Machine-learning estimates, not calculations

Ni3Sn4(20-1) (C2/m)/V(100) (Im-3m) interface by ML-predicted r2SCAN+rVV10 -> work of separation 3.62 J/m²
Co2MnGa(110) (Fm-3m)/YPt2(110) (Fd-3m) interface by ML-predicted r2SCAN+rVV10 -> work of separation 3.52 J/m²
Cmcm HfGe2(010) on P63/mmc CuS(0001) by ML-predicted r2SCAN+rVV10 -> work of separation 2.3 J/m²
Ibam V6Si5(011) on I4/mcm W2B(101) by ML-predicted r2SCAN+rVV10 -> work of separation 4.72 J/m²
Pd2B(101) (Pnnm)/Ag(111) (Fm-3m) interface by ML-predicted r2SCAN+rVV10 -> work of separation 2.39 J/m²
PtSb(10-11) (P6_3/mmc)/CoAl(110) (Pm-3m) interface by ML-predicted r2SCAN+rVV10 -> work of separation 2.7 J/m²
Pt(100) (Fm-3m)/Ni3S2(10-11) (R32) interface by ML-predicted r2SCAN+rVV10 -> work of separation 2.88 J/m²
SrGa4(112) (I4/mmm)/RuO2(100) (P4_2/mnm) interface by ML-predicted r2SCAN+rVV10 -> work of separation 1.92 J/m²